A fitted model's guesses for materials that may not exist (not calculations)

We ran ML-DFT-r2SCAN on RuGa in contact with β-Ga₂O₃ (100) and found that its interface energy E_int is 1.44 J m⁻².
When HfSi in contact with β-Ga₂O₃ (010) is calculated with ML-DFT-r2SCAN, the interface energy E_int is -0.57 J m⁻².
When Nb₄N₅ in contact with 3C-SiC (110) is calculated with ML-DFT-r2SCAN, the interface energy E_int is 2.24 J m⁻².
We ran ML-DFT-r2SCAN on IrSi in contact with ZnO (0001) and found that its interface energy E_int is 0.63 J m⁻².
We ran ML-DFT-r2SCAN on NbIr₃ in contact with α-Ga₂O₃ (0001) and found that its interface energy E_int is 2.00 J m⁻².
When Au2Ga on CdS(000-1) is calculated with ML-DFT-r2SCAN, the interface energy E_int is 0.33 J m⁻².
We ran ML-DFT-r2SCAN on La₂Ni₃ in contact with 4H-SiC (0001̄) and found that its interface energy E_int is 0.84 J m⁻².
We ran ML-DFT-r2SCAN on Cr₃Si in contact with β-Ga₂O₃ (2̄01) and found that its interface energy E_int is 1.30 J m⁻².
When CuTe in contact with Si (110) is calculated with ML-DFT-r2SCAN, the interface energy E_int is 0.58 J m⁻².
We ran ML-DFT-r2SCAN on RhPb in contact with GaSb (001) and found that its interface energy E_int is 0.26 J m⁻².
When Lu in contact with GaAs (110) is calculated with ML-DFT-r2SCAN, the interface energy E_int is -3.18 J m⁻².
When VPd₂ in contact with AlN (0001̄) is calculated with ML-DFT-r2SCAN, the interface energy E_int is 2.08 J m⁻².
We ran ML-DFT-r2SCAN on MoSi2 on β-Ga2O3(100) and found that its interface energy E_int is 1.00 J m⁻².
We ran ML-DFT-r2SCAN on TiP in contact with SiGe (001) and found that its interface energy E_int is 1.54 J m⁻².
We ran ML-DFT-r2SCAN on Cu on AlGaN2(000-1) and found that its interface energy E_int is 2.17 J m⁻².
When WNi₄ in contact with ZnO (0001) is calculated with ML-DFT-r2SCAN, the interface energy E_int is 2.14 J m⁻².
When Rh in contact with GaP (110) is calculated with ML-DFT-r2SCAN, the interface energy E_int is -0.99 J m⁻².
We ran ML-DFT-r2SCAN on Ta2C on GaAs(001) and found that its interface energy E_int is 1.24 J m⁻².
When Pd3Sn on BAs(110) is calculated with ML-DFT-r2SCAN, the interface energy E_int is 1.22 J m⁻².
When WRh₃ in contact with CdZnTe₂ (001) is calculated with ML-DFT-r2SCAN, the interface energy E_int is 1.05 J m⁻².
We ran ML-DFT-r2SCAN on Y3Au2 on Ga2AsSb(110) and found that its interface energy E_int is -1.13 J m⁻².
We ran ML-DFT-r2SCAN on Fe₃Pt in contact with AlP (001) and found that its interface energy E_int is 1.70 J m⁻².
When Mg₂Au in contact with Si (111) is calculated with ML-DFT-r2SCAN, the interface energy E_int is 0.76 J m⁻².
When Ag in contact with c-BN (110) is calculated with ML-DFT-r2SCAN, the interface energy E_int is 3.74 J m⁻².
When TiRu in contact with BAs (001) is calculated with ML-DFT-r2SCAN, the interface energy E_int is 1.29 J m⁻².
We ran ML-DFT-r2SCAN on Ca₂In in contact with AlN (0001̄) and found that its interface energy E_int is 1.40 J m⁻².
When WGe₂ in contact with AlN (0001̄) is calculated with ML-DFT-r2SCAN, the interface energy E_int is 2.39 J m⁻².
When Mo₂C in contact with BAs (001) is calculated with ML-DFT-r2SCAN, the interface energy E_int is 1.69 J m⁻².
We ran ML-DFT-r2SCAN on WGe₂ in contact with ZnO (101̄0) and found that its interface energy E_int is 1.49 J m⁻².
When V₃Si in contact with ZnO (0001̄) is calculated with ML-DFT-r2SCAN, the interface energy E_int is -1.26 J m⁻².
We ran ML-DFT-r2SCAN on TiNi on 3C-SiC(001) and found that its interface energy E_int is 1.28 J m⁻².
When CuGa2 on AlP(110) is calculated with ML-DFT-r2SCAN, the interface energy E_int is 0.90 J m⁻².